Surrogate-model predictions for materials that may not exist

When amorphous SiAsS (atomic ratio Si:As:S = 35:27:38) is calculated with an ML model of a learned potential, the density ρ is 2.5 g/cm³. We ran ML-r2SCAN+U on triclinic Mg₂CrTa₂O₈ (space group P1̄, No. 2) and found that its B0 is 130 GPa. When the orthorhombic ordered Ga₀.₂₅Al₀.₇₅N(110) surface (space group Pmn2₁, No. 31) is calculated with ML-r2SCAN, the specific surface energy is 2.3 J m-2. We ran ML-HSE06 on orthorhombic K₂Tl₂Cu₃HgBr₁₂ (space group Imma, No. 74) and found that its predicted energy gap is 0.0 eV.